These calculated values have been blurred a little, so none is exact

1. HfO2 (Pca21), C on O's site next to La on Hf's site: approximate HSE06 fixed-charge binding energy (q = -1) 0.78 eV